Neural-network predictions for known or invented materials (not calculations):

Crystal & Symmetry & Theory & Predicted band gap with spin-orbit coupling [eV] \\
\hline
NbPdZn2 & P4/mmm & ML-DFT-r2SCAN & 0.00 \\